Predictions of a model fitted to DFT for known or invented materials (not first-principles results):

With ML-r²SCAN+rVV10, we obtain for orthorhombic Al<sub>3</sub>GaAg<sub>4</sub>K<sub>8</sub>As<sub>8</sub> (No. 16) a formation energy of -0.54 eV/atom.